Machine-learning estimates, not calculations

Calculations on MoN(101̄0) (P6₃mc) deposited on Ba₂Nb₅O₉(001) (P4/mmm) with ML-r2SCAN+rVV10 yield an interfacial work of separation of 2.07 J m-2.

With ML-r2SCAN+rVV10, we obtain for Pm-3m HfRu(100) on P42/mnm RuO2(110) an interfacial work of separation of 6.21 J m-2.

Calculations on BaMoO₃(111) (Pm3̄m) deposited on LiCoO₂(0001) (R3̄m) with ML-r2SCAN+rVV10 (remark: this method failed a lab check: work of separation) yield an interfacial work of separation of 2.5 J m-2.

With ML-r2SCAN+rVV10, we obtain for P63/mmc Hf(0001) on Pm-3m YMg(100) an interfacial work of separation of 2.61 J m-2.

Calculations on Ti₂N(210) (P4₂/mnm) deposited on Ta₅B₆(010) (Cmmm) with ML-r2SCAN+rVV10 yield an interfacial work of separation of 4.8 J m-2.

With ML-r2SCAN+rVV10, we obtain for P-3m1 Pr2O2S(0001) on I-42d AgInS2(101) an interfacial work of separation of 0.64 J m-2.

With ML-r2SCAN+rVV10, we obtain for Cs₂PbCl₆(110) (Fm3̄m) deposited on RbI(110) (Fm3̄m) an interfacial work of separation of 0.28 J m-2.

With ML-r2SCAN+rVV10, we obtain for Na(110) (Im3̄m) deposited on LaNbO₄(110) (C2/c) (remark: this method failed a lab check: work of separation) an interfacial work of separation of 0.7 J m-2.

Calculations on Mo₅Ge₃(101) (I4/mcm) deposited on TaSe₃(001) (P2₁/m) with ML-r2SCAN+rVV10 yield an interfacial work of separation of 1.91 J m-2.

Calculations on Cmcm VB(010) on Fm-3m TbAs(100) with ML-r2SCAN+rVV10 yield an interfacial work of separation of 3.13 J m-2.

With ML-r2SCAN+rVV10, we obtain for BeTe(111)B (F4̄3m) deposited on Mg₂Sn(111) (Fm3̄m) an interfacial work of separation of 0.83 J m-2.

With ML-r2SCAN+rVV10, we obtain for Ce(001) deposited on SiO₂(111) (α-cristobalite structure) (remark: this method failed a lab check: a work of adhesion's change between two substrates) an interfacial work of separation of 1.7 J m-2.

With ML-r2SCAN+rVV10, we obtain for BaTiO₃(112̄0) (R3m) deposited on LaTaO₄(100) (P2₁/c) an interfacial work of separation of 1.37 J m-2.

Calculations on Ir₃Ge₇(100) (Im3̄m) deposited on ScPt₃(100) (Pm3̄m) with ML-r2SCAN+rVV10 yield an interfacial work of separation of 3.41 J m-2.

With ML-r2SCAN+rVV10, we obtain for SrS₂(112) (I4/mcm) deposited on AgBr(100) (Fm3̄m) an interfacial work of separation of 0.72 J m-2.

With ML-r2SCAN+rVV10, we obtain for Fd-3m PrMg2(110) on Fd-3m Pd13Te3(100) an interfacial work of separation of 3.47 J m-2.

Calculations on Pd₂Si(0001) (P6̄2m) deposited on NiTe₂(0001) (P3̄m1) with ML-r2SCAN+rVV10 yield an interfacial work of separation of 1.5 J m-2.

Calculations on Co(0001) deposited on YVO₄(110) (zircon type) with ML-r2SCAN+rVV10 (remark: this method failed a lab check: a work of adhesion's change between two substrates) yield an interfacial work of separation of 1.15 J m-2.

Calculations on Cu(001) on LaB6(111) (calcium hexaboride structure) with ML-r2SCAN+rVV10 (remark: this method has passed no lab check, and failed one on pairs that react) yield an interfacial work of separation of 2.15 J m-2.

With ML-r2SCAN+rVV10, we obtain for P4/nmm ZrS(001) on P4/nmm TaMoN(001) an interfacial work of separation of 0.98 J m-2.

Calculations on Rh(111) (Fm3̄m) deposited on ZrTe(101̄1) (P6̄m2) with ML-r2SCAN+rVV10 yield an interfacial work of separation of 3.76 J m-2.

With ML-r2SCAN+rVV10, we obtain for BaNb₄O₆(001) (P4/mmm) deposited on As₂Se₃(010) (P2₁/c) (remark: this method failed a lab check: work of separation) an interfacial work of separation of 0.72 J m-2.

Calculations on Pm-3m HfIr3(100) on Pnma BaCO3(101) with ML-r2SCAN+rVV10 (remark: this method failed a lab check: work of separation) yield an interfacial work of separation of 1.14 J m-2.

Calculations on HoS(100) (Fm3̄m) deposited on ZnSnP₂(110) (I4̄2d) with ML-r2SCAN+rVV10 (remark: this method failed a lab check: work of separation) yield an interfacial work of separation of 1.22 J m-2.

With ML-r2SCAN+rVV10, we obtain for P-6m2 MoP(0001) on Fd-3m MgCu2(110) an interfacial work of separation of 3.68 J m-2.

With ML-r2SCAN+rVV10, we obtain for Im-3m Nb(100) on Pnnm Zr2Se(100) an interfacial work of separation of 2.66 J m-2.

With ML-r2SCAN+rVV10, we obtain for YGe₃(010) (Cmcm) deposited on Y₃Ge₅(001) (Fdd2) an interfacial work of separation of 2.02 J m-2.

With ML-r2SCAN+rVV10, we obtain for NiAl(110) deposited on Ti-ended Ti₂SnC(0001) (211 MAX type) (remark: this method has passed no lab check, and failed one on pairs that react) an interfacial work of separation of 4.13 J m-2.

With ML-r2SCAN+rVV10, we obtain for Li(100) (Im3̄m) deposited on Th₂N₂Te(101) (I4/mmm) (remark: this method failed a lab check: work of separation) an interfacial work of separation of 1.1 J m-2.

Calculations on P63/mmc MoS2(0001) on Fm-3m Li2S(110) with ML-r2SCAN+rVV10 yield an interfacial work of separation of 0.27 J m-2.

With ML-r2SCAN+rVV10, we obtain for LiPd(101̄1) (P6̄m2) deposited on CsAu(110) (Pm3̄m) (remark: this method failed a lab check: work of separation) an interfacial work of separation of 0.95 J m-2.

With ML-r2SCAN+rVV10, we obtain for Ni₃Sn₄(201̄) (C2/m) deposited on Nb₆C₅(110) (C2/m) an interfacial work of separation of 2.92 J m-2.